Machine-learning estimates for materials that may not exist (not first-principles results):

- CaCoUO6 (C2): ML-r2SCAN+U and HSE06 maximum thickness-shear electromechanical coupling coefficient k² 2.0 %
- Zn2InSbO6 (R3): ML-r2SCAN maximum thickness-shear electromechanical coupling coefficient k² 2.0 %
- Ca3SbTaO7 (I4mm): ML-r2SCAN+U and HSE06 maximum thickness-shear electromechanical coupling coefficient k² 10.7 %
- In8Se7S5 (Imm2): ML-r2SCAN+rVV10 and PBEsol+U maximum thickness-shear electromechanical coupling coefficient k² 4.8 %